Estimated by a model fitted to DFT

crystal & space group & system & theory & remark & result \\
\hline
α-quartz SiO2 & - & F substituting for O paired with an extra, interstitial Cu atom & estimated HSE06 & shallow levels aren't counted & E(+3/+2) − E_VBM 0.61 eV \\
silicon & - & single Pd atom replacing Si adjacent to Zn occupying one Si site & ML-predicted HSE06 & - & energy lowering upon pairing, Pd_Si(+1) + Zn_Si(-1) → Pd_Si–Zn_Si(0) 1.93 eV \\
wurtzite GaN & - & Na on Ga's site next to Sb on Ga's site & estimated HSE06 & - & equilibrium binding energy at mid-gap 1.77 eV \\
4H-SiC & - & nearest-neighbor pair of an extra, interstitial Ni atom and an extra, interstitial C atom & ML-HSE06 & - & binding energy of the complex formed via C_i(0) + Ni_i(0) → C_i–Ni_i(0) 1.6 eV \\
anatase TiO2 & - & Sr on the Ti site next to a vacancy on the O site & estimated HSE06 & shallow levels aren't counted & transition level for +2/0 relative to the VBM 1.21 eV \\
litharge-type SnO & - & Zr interstitial in the +2 charge state & ML-r2SCAN & - & hopping barrier for long-range diffusion 1.08 eV \\
zinc-blende ZnS & - & -2 state of Ni on Zn moving with a neighbouring V_Zn & ML-r2SCAN & - & migration barrier 1.4 eV \\
Al2O3 & - & vacancy-mediated Ag_Al (V_Al partner), q = -5, corundum & surrogate HSE06 & - & kinetic barrier to long-range diffusion 2.33 eV \\
bixbyite In2O3 & - & nearest-neighbour configuration of the In vacancy and P occupying one In site & ML-predicted HSE06 & - & pair binding energy (P_In(+2) + v_In(0) → P_In–v_In(+2)) 1.38 eV \\
monoclinic HfO2 & - & single Li atom replacing Hf next to a vacancy left by a missing Hf atom & ML-estimated HSE06 & shallow levels aren't counted & location of ε(-5/-7) above the valence band edge 2.89 eV \\
HfSiO4 & I41/amd & Bi on interstitial sites [+5], zircon-type & ML-estimated r2SCAN & - & migration barrier 1.6 eV \\
monoclinic ZrO2 & - & Ba on Zr's site next to Ge on Zr's site & ML-estimated HSE06 & - & binding energy for E_F pinned at mid-gap 0.92 eV \\
wurtzite ZnO & - & extra, interstitial Cu atom next to an extra, interstitial Li atom & estimated HSE06 & - & binding energy (positive if they attract) (Fermi level at the conduction band's bottom) -0.27 eV \\
β-Si3N4 & - & interstitial In with charge +3 & ML-estimated HSE06 & - & activation energy for migration 0.15 eV \\
InP & F-43m & interstitial Bi diffusion, zinc-blende, charge +1 & surrogate r2SCAN & - & migration enthalpy 0.98 eV \\
rutile GeO2 & - & Ca on Ge's site next to Y on Ge's site & surrogate HSE06 & shallow levels aren't counted & transition level below conduction band (-1/-2) 2.1 eV \\
hexagonal La2O3 & P-3m1 & Al_La-Ni_La pair & ML-HSE06 & shallow levels aren't counted & ε(0/-1) referenced to the valence band edge 1.23 eV \\
wurtzite BeO & - & Pt on interstitial sites [+2] & ML-estimated r2SCAN & - & migration barrier 1.68 eV \\
AlN & P63mc & Cr atom at an interstitial site [+2], wurtzite & ML-r2SCAN & - & migration barrier 2.23 eV \\
diamond-cubic Ge & Fd-3m & extra, interstitial H atom paired with a Li interstitial & ML-HSE06 & - & binding energy (positive if they attract) (between neutral defects) 1.44 eV \\
zinc-blende GaAs & F-43m & nearest-neighbor pair of Nb replacing a Ga atom and Ba on the Ga site & surrogate HSE06 & - & binding energy in the neutral charge state 0.84 eV \\
beta-Ga2O3 & C2/m & Mo_Ga-Cu_i pair & ML-HSE06 & - & stabilization energy of the pair in Mo_Ga(+2) + Cu_i(+2) → Mo_Ga–Cu_i(+4) -1.16 eV \\
bulk 2H-WSe2 & - & complex of substitutional phosphorus on the selenium sublattice and zirconium at a tungsten site & ML-HSE06 & - & binding energy (positive if they attract) (P_Se(0) + Zr_W(0) → P_Se–Zr_W(0)) 0.28 eV \\
ZnSe & F-43m & Pd atom at an interstitial site with charge +1, zinc-blende & estimated HSE06 & - & activation energy for migration 0.2 eV \\